Values estimated by a neural network for possibly hypothetical materials (not simulated directly).

face-centered cubic lead | ML-r²SCAN | vibrational contribution to the free energy at 200 K -46.0 meV/atom
rhombohedral Rb6IBr5 [R3, #146] | ML-r²SCAN+rVV10 | vibrational contribution to the free energy at 200 K -37.9 meV/atom
triclinic V2In2SbTe3Se8 [P1, #1] | ML-r²SCAN+rVV10 | vibrational contribution to the free energy at 200 K -7.4 meV/atom
monoclinic Hf3TiSn2O12 [P2_1/m, #11] | ML-r²SCAN | vibrational contribution to the free energy at 200 K 58.8 meV/atom
tetragonal Sc2Mn4FeO14 [P4/mcc, #124] | ML-r²SCAN+U | vibrational contribution to the free energy at 200 K 66.1 meV/atom
La2CuSnO6 [P21/m] | ML-r²SCAN | vibrational contribution to the free energy at 200 K 41.6 meV/atom
monoclinic FeSbTe [P2_1/c, #14] | ML-r²SCAN | vibrational contribution to the free energy at 200 K 9.7 meV/atom
orthorhombic Ba2BiInTe5 [Pnc2, #30] | ML-r²SCAN+rVV10 | vibrational contribution to the free energy at 200 K -29.1 meV/atom
orthorhombic RbY(SeO3)2 [Pnma, #62] | ML-r²SCAN | vibrational contribution to the free energy at 200 K 41.4 meV/atom
Al3Cd8GaAg4Se16 [Pmn21] | ML-r²SCAN | vibrational contribution to the free energy at 200 K -8.5 meV/atom
AlGaAuF8 [Amm2] | ML-r²SCAN | vibrational contribution to the free energy at 200 K 43.1 meV/atom
rhombohedral MgV(BiO3)2 [R-3, #148] | ML-r²SCAN+U | vibrational contribution to the free energy at 200 K 44.8 meV/atom
NbO-type molybdenum mononitride | ML-r²SCAN | vibrational contribution to the free energy at 200 K 57.9 meV/atom
cubic Tm2SrS4 [Fd-3m, #227] | ML-r²SCAN | vibrational contribution to the free energy at 200 K 8.7 meV/atom
triclinic Ca2AlIn2SbTeSe9 [P-1, #2] | ML-r²SCAN+rVV10 | vibrational contribution to the free energy at 200 K -5.8 meV/atom
orthorhombic Cd3Ti2O7 [Cmc2_1, #36] | ML-r²SCAN | vibrational contribution to the free energy at 200 K 43.1 meV/atom
H12IrPb6SNF [P2] | ML-r²SCAN+rVV10 | vibrational contribution to the free energy at 200 K 122.1 meV/atom
monoclinic Rb2NdGdMo4O16 [P2/c, #13] | ML-r²SCAN | vibrational contribution to the free energy at 200 K 50.1 meV/atom
rhombohedral La4Ti3O12 [R32, #155] | ML-r²SCAN | vibrational contribution to the free energy at 200 K 48.4 meV/atom
monoclinic Nb2VTe4 [C2/m, #12] | ML-r²SCAN+rVV10 | vibrational contribution to the free energy at 200 K 1.5 meV/atom
triclinic Gd2(H3PO4)(SO4) [P-1, #2] | ML-r²SCAN | vibrational contribution to the free energy at 200 K 116.4 meV/atom
monoclinic Bi2P4O13 [C2/c, #15] | ML-r²SCAN | vibrational contribution to the free energy at 200 K 80.5 meV/atom
monoclinic Ba2Ni(BO3)2 [C2/m, #12] | ML-r²SCAN | vibrational contribution to the free energy at 200 K 70.4 meV/atom
monoclinic CaMg3Sc3Ag3S10 [Pm, #6] | ML-r²SCAN+rVV10 | vibrational contribution to the free energy at 200 K 14.8 meV/atom